Read every value below as a machine-learned estimate of what the stated method would give, not as a calculation or measurement. Some random noise has been added.

With the ML-estimated r2SCAN meta-GGA functional, the film-substrate work of separation (including relaxation, with the impurity remaining on the surface where it is more stable) for the Sn(100)/LiTaO3(11-20) (lithium niobate structure) boundary decorated with S at an areal density of 5.7 nm^-2 (remark: not checked against measurements) works out to 0.5 J/m2.
Density functional theory with ML-estimated HSE06 hybrid DFT puts the pair binding energy for neutral defects (energy cost of separating the pair) for a complex of an Al interstitial and B at a substitutional site in α-Ge at 1.3 eV.
Note on Na at a substitutional site next to Sb at a substitutional site in diamond cubic silicon (Fd-3m): binding energy E_b for neutral defects (isolated defects minus complex) with ML-estimated HSE06 hybrid DFT is 1.90 eV.
Evaluating the segregation energy (best interface site versus semiconductor bulk, negative values favour pile-up) for the NiSi/SiGe(001) interface with Sb at a site normally held by Si (remark: an idealized interface) with ML-estimated r2SCAN meta-GGA gives -1.5 eV.
